Surrogate-model predictions

ML-r2SCAN+rVV10 predicts that Fe(110)/Si-terminated W5Si3-structured Mo5Si3(110) (remark: this method has passed no lab check, and failed one on pairs that react) has a reversible work per unit area to separate the interface into two free surfaces of 4.54 J m⁻².